VCu$_{3}$S$_{4}$ in P-43m, zinc-on-copper substitution by ML-HSE06 (remark: further charges may be stable) => (0/−1) level's depth below the conduction band minimum 0.50 eV
ZrO$_{2}$ in Pca2$_{1}$, erbium-on-zirconium substitution by ML-r2SCAN with HSE06 band edges (remark: further charges may be stable; 4f levels left out) => (0/−1) level's depth below the conduction band minimum 4.75 eV
TlPt2Se3 in P-3m1, Br on Se's site by ML-r2SCAN with HSE06 band edges (remark: further charges may be stable) => (0/−1) level's depth below the conduction band minimum 0.03 eV
LuBiCu2O2Se2 in P4mm, Lu vacancy by ML-HSE06 (remark: further charges may be stable) => (0/−1) level's depth below the conduction band minimum 1.18 eV
Hf$_{2}$La$_{2}$GeO$_{9}$ in C2/m, lanthanum vacancy by ML-DD-RSH-CAM (remark: further charges may be stable) => (0/−1) level's depth below the conduction band minimum 4.84 eV
Cs2LiPa2Se6 in C2/m, Zn on Li's site by ML-HSE06 (remark: further charges may be stable) => (0/−1) level's depth below the conduction band minimum 0.09 eV
Y$_{2}$Sr$_{2}$NaAsS$_{4}$ in C2/m, boron-on-strontium substitution by ML-HSE06 (remark: further charges may be stable) => (0/−1) level's depth below the conduction band minimum 0.29 eV
La2O2Se in P-3m1, Br on Se's site by ML-r2SCAN with HSE06 band edges (remark: further charges may be stable) => (0/−1) level's depth below the conduction band minimum 0.03 eV